Formula, Space group, Functional, Strongest infrared line's intensity [km/mol]
Zn2CoAsO6, C2/c, ML-r2SCAN+U and HSE06, 1283
triclinic SrY8Mg3O16, "P1, no. 1", ML-r2SCAN meta-GGA, 2329
triclinic DyCuRe2O8, "P-1, no. 2", ML-r2SCAN meta-GGA, 2222
orthorhombic Li3Dy2YV2O11, "Fmm2, no. 42", ML-r2SCAN meta-GGA, 2210